formula	space group	method	bulk modulus [GPa]
Cd5K3	I-4m2	ML-r²SCAN+rVV10	19.2